crystal & symmetry & case & theory & remark & result \\
\hline
SnGeO4 & Cmmm & S on Sn's site & ML-r2SCAN with HSE06 band edges & further charges may be stable & acceptor ionization energy (0/−) 3.42 eV \\
(10$\bar{1}$0)-oriented AsTeF surface & P6$_3$/m & - & ML-r2SCAN+rVV10 & - & VBM depth below vacuum 5.59 eV \\
nickel boride Ni$_3$B & P6$_3$22 & B vacancy diffusion, path: the easiest & ML-r2SCAN on a learned potential's paths & - & migration energy barrier 1.41 eV \\
(001)-oriented SiMo$_2$O$_8$ surface & C2/c & from the bulk band edges & ML-DFT (r2SCAN) & - & VBM depth below vacuum 8.78 eV \\
La2Cr3O12 & P-421m & - & ML-hybrid DFT (HSE06) & - & estimated E$_g$ 3.88 eV \\
Rb4CuAgP2 & C2/m & (131) surface, from the bulk band edges & ML-r2SCAN+rVV10 & - & VBM depth below vacuum 2.40 eV \\
intermetallic Sc$_6$MnNi & R3m & - & ML-DFT (r2SCAN) & - & unscreened plasma frequency 1.62 eV \\
interface of InP$_{0.9375}$Sb$_{0.0625}$ with InAs$_{0.4375}$P$_{0.5625}$, strained to InP (001) & - & - & ML-HSE06 + SOC & this method failed a lab check & valence-band edge of InP$_{0.9375}$Sb$_{0.0625}$ above that of InAs$_{0.4375}$P$_{0.5625}$ -0.08 eV \\
C$_6$H$_{10}$Ag$_2$I$_2$O$_2$S$_2$ & P$\bar{1}$ & - & ML-r2SCAN+rVV10 & - & electron effective mass m* 2.37 m_e \\
hafnium gallium carbide Hf$_6$GaC$_3$ & P2$_1$/m & - & ML-DFT (r2SCAN) & - & shear modulus of elasticity 88 GPa \\
Ta2Al2Cd3O11 & Cm & (910) surface & ML-DFT (r2SCAN) & - & VBM depth below vacuum 6.67 eV \\
o-Zr$_3$N$_4$ & - & N vacancy diffusion, ion charge: -3, path: the easiest & ML-r2SCAN on a learned potential's paths & - & migration energy barrier 1.56 eV \\
TiGa3 on GaSb(110) & - & - & ML-r2SCAN with HSE06 band edges & this method failed a lab check & electron barrier height 0.38 eV \\
interface of PbHfO$_3$ with PbSn$_{0.5}$Ti$_{0.5}$O$_3$, strained to BiAlO$_3$ (001) & - & - & an ML model of a dielectric-dependent hybrid + SOC & this method failed a lab check & conduction-band edge of PbSn$_{0.5}$Ti$_{0.5}$O$_3$ above that of PbHfO$_3$ -0.04 eV \\
SrV$_2$S$_3$(SH)$_2$ & P2$_1$ & - & ML-hybrid DFT (HSE06) & - & estimated E$_g$ 1.78 eV \\
copper gallium sulfide CuGaS$_2$ & R$\bar{3}$m & pair of Cu_Ga and Ga_Cu antisite defects, charge: 0 & ML-DFT (r2SCAN) & - & formation energy of a close antisite pair 1.02 eV \\